Estimates for ideal, clean interfaces

- L12 ThRh3 (100) covered by tetragonal NbPd3 (001): ML-predicted r2SCAN+rVV10 ideal work of separation (W_sep) 5.2 J m-2
- I4/mmm HfH2(112) on P6/mmm YSi2(10-10): ML-predicted r2SCAN+rVV10 ideal work of separation (W_sep) 2 J m-2
- monoclinic NdSe2 (100) covered by cubic ScPt (110): ML-predicted r2SCAN+rVV10 (remark: this method failed a lab check: work of separation) ideal work of separation (W_sep) 1.4 J m-2
- fcc Cu (100) covered by hcp Lu (10-10): ML-predicted r2SCAN+rVV10 ideal work of separation (W_sep) 3.3 J m-2
- Ibam V6Si5(110) on P21/c MoO2(10-1): ML-predicted r2SCAN+rVV10 ideal work of separation (W_sep) 2.5 J m-2
- hexagonal GaS (0001) covered by orthorhombic W2C (010): ML-predicted r2SCAN+rVV10 (remark: this method failed a lab check: work of separation) ideal work of separation (W_sep) 1.2 J m-2
- chalcopyrite ZnSnSb2 (100) covered by tetragonal Cu2CdSiTe4 (001): ML-predicted r2SCAN+rVV10 ideal work of separation (W_sep) 0.6 J m-2
- trigonal CaMg2Sb2 (10-11) covered by α-Mg3Sb2 (10-11): ML-predicted r2SCAN+rVV10 ideal work of separation (W_sep) 1.1 J m-2